{"compound": "CdIn2Te2As2", "space_group": "I-4c2", "system": "300 K", "method": "ML-r2SCAN", "isochoric heat capacity [MJ/(m³ K)]": 1.25}
{"compound": "NdTaO4 (neodymium tantalate)", "space_group": "C2/c", "system": "300 K", "method": "ML-r2SCAN", "isochoric heat capacity [MJ/(m³ K)]": 2.42}
{"compound": "AgNbO4", "space_group": "P2_1/c", "system": "300 K", "method": "ML-r2SCAN", "isochoric heat capacity [MJ/(m³ K)]": 2.60}
{"compound": "HgMgSc4O8", "space_group": "F-43m", "system": "300 K", "method": "ML-r2SCAN+U", "isochoric heat capacity [MJ/(m³ K)]": 2.54}